# A fitted model's guesses for real and hypothetical materials

Au8NiY2 (No. 71); ML-r2SCAN; absorption of a small sphere in water (700 to 1350 nm): 4.87 μm²/μm³
Y5Rh2Cu (I4/mcm); ML-r2SCAN; absorption of a small sphere in water (700 to 1350 nm): 5.18 μm²/μm³
Hf16ZrIn7C8 (P4/mbm); ML-r2SCAN; absorption of a small sphere in water (700 to 1350 nm): 5.05 μm²/μm³
Y6As3PS2 (C2/m); ML-r2SCAN; absorption of a small sphere in water (700 to 1350 nm): 20.1 μm²/μm³
Ni3InMg5 (No. 193); ML-r2SCAN; absorption of a small sphere in water (700 to 1350 nm): 4.24 μm²/μm³
InPdMg3 (No. 12); ML-r2SCAN; absorption of a small sphere in water (700 to 1350 nm): 3.98 μm²/μm³
In9MgPd2 (No. 123); ML-r2SCAN; absorption of a small sphere in water (700 to 1350 nm): 1.65 μm²/μm³
Zr6CuAs2 (P-62m); ML-r2SCAN; absorption of a small sphere in water (700 to 1350 nm): 4.57 μm²/μm³
Ca3Sn (Im-3m); ML-r2SCAN; absorption of a small sphere in water (700 to 1350 nm): 4.28 μm²/μm³
AgNiCa2 (No. 10); ML-r2SCAN; absorption of a small sphere in water (700 to 1350 nm): 6.41 μm²/μm³
Mo4Nb3Ti2 (No. 164); ML-r2SCAN; absorption of a small sphere in water (700 to 1350 nm): 3.99 μm²/μm³
TiIr2Zn6 (No. 12); ML-r2SCAN; absorption of a small sphere in water (700 to 1350 nm): 4.59 μm²/μm³
CaNb2Ga4 (I4/mmm); ML-r2SCAN; absorption of a small sphere in water (700 to 1350 nm): 6.85 μm²/μm³
Sc2HfNi4Ge4 (Immm); ML-r2SCAN; absorption of a small sphere in water (700 to 1350 nm): 4.88 μm²/μm³
Co2NbZr9 (No. 123); ML-r2SCAN; absorption of a small sphere in water (700 to 1350 nm): 3.86 μm²/μm³
SnGaNi (No. 216); ML-r2SCAN; absorption of a small sphere in water (700 to 1350 nm): 7.67 μm²/μm³
Sc4K3Sn (Imm2); ML-r2SCAN; absorption of a small sphere in water (700 to 1350 nm): 7.97 μm²/μm³
ZnIr2Hf2 (No. 127); ML-r2SCAN; absorption of a small sphere in water (700 to 1350 nm): 5.42 μm²/μm³
Ru4SnNi2Sc8Sr2 (No. 186); ML-r2SCAN; absorption of a small sphere in water (700 to 1350 nm): 5.80 μm²/μm³
Ta3Sc2Pt (P4/mmm); ML-r2SCAN; absorption of a small sphere in water (700 to 1350 nm): 4.07 μm²/μm³
V2Ti2MgN5 (No. 12); ML-r2SCAN; absorption of a small sphere in water (700 to 1350 nm): 5.44 μm²/μm³
Bi2Pd3Ba (No. 12); ML-r2SCAN; absorption of a small sphere in water (700 to 1350 nm): 7.37 μm²/μm³
Zn18Al3Zr2Mg3Sr4 (No. 1); ML-r2SCAN; absorption of a small sphere in water (700 to 1350 nm): 3.98 μm²/μm³
CsBaPtAu2 (Cmcm); ML-r2SCAN; absorption of a small sphere in water (700 to 1350 nm): 8.53 μm²/μm³